The following values are all machine-learning estimates of the named functional's results, rather than calculations or measurements. Some random noise has been added.

Estimated HSE06 | a single Sb atom replacing O adjacent to the F_O substitutional defect in wurtzite ZnO | association energy (energy released on pairing, with all species neutral) | 1.1 eV
Estimated HSE06 puts the pair binding energy for substitutional Ni on the Sr site adjacent to the Ag interstitial in SrTiO3 (I4/mcm) (remark: all defects neutral) at about 3.1 eV.
For the neutral complex binding energy for one Ba atom in place of a host Be atom in the first coordination shell of the F-on-O substitution in wurtzite BeO, the estimated HSE06 value is 1.9 eV.
When zinc-blende GaAs in which the Ga monovacancy has captured the Cu_i defect is treated with estimated HSE06, the association energy (energy released on pairing, with all species neutral) is about 3.76 eV.
The short answer is that the estimated HSE06 defect-pair binding energy (all species neutral, positive for attraction) for the 1NN complex of one Ga atom in place of a host Zn atom with H substituting for Te in zinc-blende ZnTe is about 1.5 eV.
For the Cr interstitial with Ti on the Ga sublattice as its nearest neighbour in InGaAs2, estimated HSE06 gives the pair stabilization energy (energy saved by combining two neutral defects into a neutral complex) as about 1.23 eV.
The estimated HSE06 data give the pair binding energy for the first-neighbour pair formed by the Au_i defect and a single C atom replacing O in rhombohedral LaAlO3 (remark: all defects neutral) as 2.6 eV.
Within the estimated HSE06 approximation, the defect binding energy (pair and separate parts all uncharged, positive means bound) for a pair of adjacent defects in wurtzite ZnO comprising a single Pd interstitial and interstitial Nb takes the value 1.9 eV.
Turning to the Ru-on-B substitution and a single Li interstitial in adjacent positions in the cubic BN lattice, the estimated HSE06 pair dissociation energy (energy needed to split the neutral pair into isolated neutral defects) amounts to about 0.3 eV.
For the nearest-neighbour configuration of Cu at a site normally held by Zr and the H interstitial in monoclinic ZrO2, the neutral complex binding energy expected from estimated HSE06 is 4.2 eV.
The estimated HSE06 prediction for the binding energy (neutral pair relative to its separate neutral parts, positive if bound) of the Ni_Cu substitutional defect and a single Li atom replacing Cu in adjacent positions in the cuprite Cu2O lattice is 0.54 eV.
For a system consisting of an interstitial H atom taken up by a vacancy on the La sublattice in hexagonal La2O3, the estimated HSE06 complex binding energy (sum of the two neutral formation energies minus that of the neutral pair) is 4.54 eV.
When the N-on-S substitution immediately neighbouring one Au atom in an interstitial position in WS2 (P63/mmc) is treated with estimated HSE06, the binding energy (drop in energy from two distant neutral defects to one neutral pair) is about 1.90 eV.
The estimated HSE06 functional places the complex binding energy (sum of the two neutral formation energies minus that of the neutral pair) for the first-neighbour pair formed by the Cu_i defect and vanadium occupying one W site in WSe2 (P63/mmc) at 1.64 eV.
Property: pair binding strength (energy by which the neutral pair lies below its separate neutral constituents); system: a single Cl atom replacing As with the Ca-on-Ga substitution as its nearest neighbour in In0.5Ga0.5As, with In and Ga in alternate (001) planes (the real alloy is mostly random); estimated HSE06 value: 1.68 eV.
For the binding energy (drop in energy from two distant neutral defects to one neutral pair) for Se at a site normally held by O next to Cu at an interstitial site in Al2O3 (C2/m), the estimated HSE06 value is about -0.4 eV.
Based on estimated HSE06, the neutral complex binding energy for the nearest-neighbour configuration of Mn occupying one Ca site and interstitial Ag in CaF2 (Fm-3m) is estimated at 1.1 eV.
